All values below are estimates from a machine-learned model of what the named method would give, not calculations or measurements. Some random noise has been added.

For the binding energy E_b (neutral pair from neutral constituents, isolated defects minus complex) of interstitial Zr adjacent to interstitial W in CuAu-type InGaAs2 (an ordered alloy), ML-predicted DFT-HSE06 yields 1.4 eV.
For a system consisting of a monovacancy with two Sn substituted in its first shell in diamond-cubic germanium after capturing an interstitial vanadium atom, the ML-predicted DFT-HSE06 sequential binding energy (energy with which the preformed neutral cluster holds one further neutral interstitial) is 2.42 eV.
For the bulk-to-interface transfer energy (dopant energy at the best interface site minus that in the semiconductor) for Te on a host lattice site at the boundary between SiGe(110) and a film of NiSi (remark: an idealized interface), the ML-predicted DFT-r2SCAN value is about -1.8 eV.
The ML-predicted DFT-r2SCAN number for the segregation energy (negative when the best interface site is more stable than a site inside the semiconductor) of Se substituting for Si at the CoSi (FeSi type)/Si(111) interface (remark: an idealized interface) is about -1.9 eV.
With exchange and correlation described by ML-predicted DFT-r2SCAN, the best-site segregation energy for an interface between Er$_{5}$Si$_{3}$ and Si(001) containing a single Ni interstitial (remark: an idealized interface) is -1.37 eV.
For reference, the ML-predicted DFT-HSE06 binding energy (positive if they attract) (between neutral defects) for a defect pair of P-site Si and In-site Ga in InP is about -0.1 eV.
Method: ML-predicted DFT-HSE06; property: total binding energy; structure: a vacant site bordered by two B and two C in substitutional positions in diamond-cubic germanium (remark: all defects neutral); value: 0.59 eV.
Within the ML-predicted DFT-r2SCAN approximation, the segregation energy (minimum dopant energy over interface sites minus its energy within the semiconductor) for In substituting for Si at the boundary between SiGe(001) and a film of Pd$_{2}$Ge (Fe2P type) (remark: an idealized interface) takes the value -0.85 eV.
The ML-predicted DFT-r2SCAN data give the segregation energy per dopant atom for the Cu_i defect at the buried interface of Ta$_{2}$Si-covered Si(001) (remark: an idealized interface) as -0.97 eV.
The impurity-modified work of separation that ML-predicted r²SCAN+rVV10 assigns to Os(0001) in contact with fluorite-structured PbF$_{2}$(110) across an interface containing O at 7.1 atoms per nm² (remark: this method failed a lab check: a work of adhesion's change between two substrates) is 0.5 J/m².
Applied to a Te–Cr defect pair (Te_N–Crᵢ) in β-Si₃N₄ (P6₃/m), ML-predicted DFT-HSE06 gives the Eb (neutral defects, positive = bound) as -0.13 eV.
Going by ML-predicted DFT-r2SCAN, the relaxed work of separation for an interface holding Si at 1/2 monolayer coverage between Pt(111) and ZrO$_{2}$(001) (tetragonal zirconia type) (remark: not checked against measurements) should be about 0.8 J/m².
Our ML-predicted r²SCAN+rVV10 estimate of the relaxed separation energy per unit area for K(110)/Si-terminated X1 oxyorthosilicate-structured La$_{2}$SiO$_{5}$(010) with 2.4e14 atoms/cm² of N between film and substrate (remark: this method failed a lab check: a work of adhesion's change between two substrates) is 1.2 J/m².
ML-predicted DFT-HSE06 puts the binding energy (energy released when two neutral defects form a neutral pair) for one B atom in place of a host Mo atom paired with an adsorbed O atom at nearest-neighbour distance in 1L MoSe$_{2}$ at 1.8 eV.
